Estimates, from a fitted model

For each compound: ML-estimated polycrystalline bulk modulus [GPa]; ML-estimated thermal expansion coefficient α [10⁻⁶/K]; ML-estimated highest phonon frequency [cm-1]; ML-estimated shear modulus G [GPa]; ML-estimated thermal conductivity [W/(cm K)]
B₂Te₃: 23.2, 14, 807, 15.1, 0.067
Nd₂Hf₀.₉Zr₀.₁S₅: 84, 13, 369, 43.2, 0.013
Pb₀.₇₅Cd₀.₂₅Te: 39.8, 20, 68.4, 21.0, 0.009
Cr2ZnC: 168, 11, 663, 92, 0.12
Ir₂Re₂O₇ [Fd3̄m]: 272, 4.0, 724, 109, 0.11
K0.97Rb0.03Br: 15.1, 39, 123, 7.6, 0.028
Ga₃Cu₂Sn₂F₂₁: 30.0, 16, 719, 25.6, 0.025
Ir₃P: 305, 7.8, 389, 121, 0.20
Ba3Bi2S7: 38.0, 16, 332, 20.7, 0.0074
BiZn₂O₅: 133, 9, 688, 46.2, 0.038
HfVSbTi: 120, 9, 289, 62, 0.072
Cu0.997Al1.991Cr0.002Zn0.01O4: 200, 6.7, 791, 91, 0.09
LiSmO₂: 106, 14, 563, 54, 0.028
B₁₂P: 183, 5.9, 1144, 194, 0.40
HfIr₂: 272, 7.2, 227, 128, 0.12
CuPtO₂: 185, 5.8, 667, 51, 0.12